These calculated values have been blurred a little, so none is exact.

The approximate r²SCAN data give the E(Ge site, 3rd atomic layer of Ge) − E(main interface site) for substitutional Sb on the Ge site at the GaAs/Ge(001) interface (areal density 1.55 × 10¹⁴ cm⁻²) as 0.03 eV.
According to approximate HSE06, the energy difference ΔE (Ga site in the bulk-like region of In<sub>0.5</sub>Ga<sub>0.5</sub>P minus main interfacial site) for the Be-on-Ga or Be-on-In substitutional defect at the interface of In<sub>0.5</sub>Ga<sub>0.5</sub>P on (001) GaAs (areal density 1.56 × 10¹⁴ cm⁻²) equals about 0.26 eV.
For antimony occupying the nitrogen site at the boundary between the AlN layer and the underlying GaN(0001) (areal density 2.85 × 10¹⁴ cm⁻²), the energy difference ΔE (N site in the bulk-like region of AlN minus main interfacial site) at the approximate r²SCAN level of theory is about 2.0 eV.
In the case of substitutional B on the Al, Ga or In site at the In<sub>0.5</sub>Al<sub>0.5</sub>P/In<sub>0.5</sub>Ga<sub>0.5</sub>P(001) heterointerface (areal density 1.55 × 10¹⁴ cm⁻²), the energy difference ΔE (In site in the bulk-like region of In<sub>0.5</sub>Al<sub>0.5</sub>P minus main interfacial site) from approximate r²SCAN is about 0.17 eV.
In this work, the energy difference ΔE (Ge site in the bulk-like region of Si<sub>0.75</sub>Ge<sub>0.25</sub> minus main interfacial site) for the Si/Si<sub>0.75</sub>Ge<sub>0.25</sub>(001) heterostructure with S replacing an interfacial Ge or Si atom (areal density 1.66 × 10¹⁴ cm⁻²) (remark: the alloy is an ordered stand-in) at the approximate r²SCAN level is 0.02 eV.
For carbon occupying the antimony site at the boundary between the InAs layer and the underlying GaSb(001) (areal density 1.33 × 10¹⁴ cm⁻²), the energy difference ΔE (Sb site in the bulk-like region of GaSb minus main interfacial site) expected from approximate HSE06 is about 0.05 eV.
For the Mn-on-Al or Mn-on-Ga substitutional defect at the interface of Al<sub>0.5</sub>Ga<sub>0.5</sub>As on (001) GaAs (areal density 1.56 × 10¹⁴ cm⁻²), the energy difference ΔE (Al site in the bulk-like region of Al<sub>0.5</sub>Ga<sub>0.5</sub>As minus main interfacial site) expected from approximate r²SCAN is 0.0 eV.
Within approximate r²SCAN, the energy at the substitutional site in the sixth Si atomic layer relative to the main interface site for the Si<sub>0.75</sub>Ge<sub>0.25</sub>/Si(001) heterostructure with an interfacial Ge or Si atom replaced by B (areal density 1.69 × 10¹⁴ cm⁻²) (remark: the alloy is an ordered stand-in) comes to about 0.1 eV.
